About these data: all values are estimated by a machine-learned model of the named method and are neither calculated nor measured. Some random noise has been added.

In this work, the neutral-pair binding energy for a complex of Ni at an interstitial site and the C-on-Ga substitution at nearest-neighbour separation in In0.5Ga0.5As, with In and Ga in alternate (001) planes (the real alloy is mostly random) at the surrogate HSE06 level is 1.9 eV.
As for an interstitial Au atom and Bi occupying one O site side by side in La2O3 (P-3m1), the neutral-pair binding energy with surrogate HSE06 comes out at 1.4 eV.
The short answer is that the surrogate HSE06 neutral-pair binding energy (positive when the pair is more stable than its separate neutral parts) for the La_Hf substitutional defect adjacent to the W-on-Zr substitution in HfZrO4 is 1.91 eV.
Density functional theory with surrogate HSE06 puts the complex binding energy (sum of the two neutral formation energies minus that of the neutral pair) for a defect pair in β-Si3N4 with Pd at an interstitial site next to an interstitial Mn atom at 1.52 eV.
Surrogate HSE06 predicts the pair binding energy for an added Fe atom on top of the layer in the first coordination shell of the Na adatom in monolayer MoS2 (remark: all defects neutral) to be 0.98 eV.
Checked the surrogate HSE06 pair binding energy (neutral charge states, negative if unbound) for Fe at an interstitial site next to one Pt atom in an interstitial position in 3C-SiC and got about 2.84 eV.
Surrogate HSE06 predicts the defect-pair binding energy for cubic BN with one Mg atom in place of a host B atom sitting right next to the N_i defect (remark: all defects neutral) to be 1.4 eV.
The entry for zinc-blende GaSb in which the Sb monovacancy has captured interstitial Cu records the surrogate HSE06 defect-pair binding energy (all species neutral, positive for attraction) as 1.81 eV.
Applied to W substituting for Zn and interstitial N on neighbouring sites in zinc-blende ZnSe, surrogate HSE06 gives the neutral-state binding energy as 4.80 eV.
